Values estimated by a neural network for possibly hypothetical materials (not simulated directly).

## ordered Hf0.2Ti0.8N in I4/m, (231) slab
an ML model of the study of adsorption in HSE06+D4 (starting from r²SCAN's structures) results
adsorption energy of O by HSE06+D4: -0.9 eV

## Li6Ge3MoBr3N5 in Ibca, V_Br center
ML-hybrid DFT (HSE06) results
remark: further charges may be stable
transition level above valence band (+1/0): 1.5 eV

## Hf3Sc8GaBi3P6 in P4/mmm
ML-DFT-PBEsol results
formation energy: -1.1 eV/atom

## amorphous Si90Mg6Ti4 oxide
an ML model of a learned potential results
density: 2.2 g/cm³

## HfO2/largely disordered MoSr interface
ML-DFT (r2SCAN) results
remark: a learned potential made the glass
unrelaxed work of separation: 3.0 J/m²

## boron trisulfide (B2S3) in Cc, (010) slab, from the bulk band edges
ML-hybrid DFT (HSE06) results
ionization potential: 6.4 eV

## W2TlNaO8 in P2/c
ML-hybrid DFT (HSE06) results
formation energy: -1.8 eV/atom

## nickel(II) pyrovanadate (Ni2V2O7) in R-3
ML-hybrid DFT (HSE06) results
formation energy: -2.0 eV/atom

## ScSiPd2Ti2 in P-3m1
ML-DFT (r2SCAN) results
estimated band gap: 0.0 eV

## Cs2PtBr6 in Fm-3m
ML-r²SCAN and r²SCAN+rVV10 results
static dielectric constant: 5.5

## glassy Hf0.73Al0.23Y0.04O1.86
ML-DFT (r2SCAN) results
remark: a learned potential made the glass
static dielectric constant: 17

## Y5Si3 in P1
ML-r²SCAN+rVV10 results
estimated band gap: 0.0 eV

## AuGa2/6H-SiC (000-1) metal-semiconductor junction
ML-r²SCAN with HSE06 band edges results
remark: this method failed a lab check
electron barrier: 2.1 eV

## FeSr4SbO8 in Cmmm
ML-r²SCAN+U results
remark: without LO-TO splitting
highest zone-center phonon: 779 cm-1

## Ba3CoTa2O9 in P-3m1
ML-DFT (r2SCAN) results
shear modulus: 82 GPa

## MoCrSr2O6 in C2/m
ML-hybrid DFT (HSE06) results
electronic permittivity: 5.4

## amorphous Si68In32 oxide
ML-r²SCAN+rVV10 results
remark: a learned potential made the glass
Young's modulus: 71 GPa

## Cu2SrSiS4 in P3_121
ML-DFT (r2SCAN) results
hole mass: 1.6 m_e

## Sc4TeS2 in Cmcm, (110) surface
ML-r²SCAN+rVV10 results
work function: 3.3 eV

## Al0.8125Ga0.1875Sb/Zn0.125Mg0.875S0.875Se0.125 on InAs(110)
ML-HSE06 with spin–orbit coupling results
remark: this method failed a lab check
hole barrier from the first layer into the second: 2.2 eV

## CsCl-type ErMg (110)/orthorhombic Sr3GeO (001)
ML-r²SCAN+rVV10 results
remark: this method failed a lab check
work of separation: 0.9 J/m²

## orthorhombic perovskite-type LaScO3 (100)/Al (111) interface
ML-r²SCAN+rVV10 with HSE06 band edges results
electron barrier: 1.7 eV

## TiHfDy2I2N4 in P3m1
ML-DFT (r2SCAN) results
remark: 4f levels left out
estimated band gap: 0.7 eV

## monoclinic MgWO4 (110)/SiO2 (100) [P4_12_12]
ML-r²SCAN+rVV10 results
remark: this method failed a lab check
work of separation: 2.2 J/m²